A fitted model's guesses for known or invented materials (not first-principles results)

[ML-DFT-HSE06] Yb2CuO4(100) surface (space group I4/mmm), from the bulk band edges: ionization energy = 6.6 eV
[ML-DFT-HSE06] Nd(SeO3)I(112) surface (space group Pnma), from the bulk band edges (remark: 4f levels left out): ionization energy = 7.1 eV